Machine-learning estimates for possibly hypothetical materials.

We ran ML-r2SCAN+rVV10 with HSE06 band edges on interstitial Te in InTeCl (Pnnm) (remark: further charges may be stable) and found that its (+/0) charge transition level above the VBM is 0.89 eV. When the H interstitial (H_i) in Ru2MgO5 (Cmcm) is calculated with ML-DD-RSH-CAM (remark: further charges may be stable), the (+/0) charge transition level above the VBM is 2.04 eV. When a Mg-on-O substitution (Mg_O) in ordered SrLi2Si0.6Ge0.4O4 (C2/c) is calculated with ML-DD-RSH-CAM (remark: further charges may be stable), the (+/0) charge transition level above the VBM is 5.73 eV. We ran ML-HSE06 on an Al-on-S substitution (Al_S) in Mg2SrS3 (P-3m1) (remark: further charges may be stable) and found that its (+/0) charge transition level above the VBM is 2.08 eV. We ran ML-r2SCAN with HSE06 band edges on a Zr-on-Y substitution (Zr_Y) in CuY3GeS7 (P63) (remark: further charges may be stable) and found that its (+/0) charge transition level above the VBM is 2.06 eV. When interstitial Na in NaLa5Te8 (I-4) is calculated with ML-HSE06 (remark: further charges may be stable), the (+/0) charge transition level above the VBM is 1.67 eV. We ran ML-r2SCAN with HSE06 band edges on Zn on Li's site in Li3BSe3 (P21/c) (remark: further charges may be stable) and found that its (+/0) charge transition level above the VBM is 2.47 eV. We ran ML-HSE06 on interstitial H in Mo2O4(P2O7) (Pnma) (remark: further charges may be stable) and found that its (+/0) charge transition level above the VBM is 2.93 eV. We ran ML-r2SCAN with HSE06 band edges on Nb on Zr's site in Zr2WO4(PO4)2 (Pbcn) (remark: further charges may be stable) and found that its (+/0) charge transition level above the VBM is 3.73 eV. When interstitial H in CdZnO2 (Pna21) is calculated with ML-HSE06 (remark: further charges may be stable), the (+/0) charge transition level above the VBM is 1.60 eV. When P on C's site in C (Fd-3m) is calculated with ML-HSE06 (remark: further charges may be stable), the (+/0) charge transition level above the VBM is 4.39 eV. When a W-on-Nb substitution (W_Nb) in Pd3Nb2Se8 (Pbam) is calculated with ML-r2SCAN with HSE06 band edges (remark: further charges may be stable), the (+/0) charge transition level above the VBM is 0.93 eV.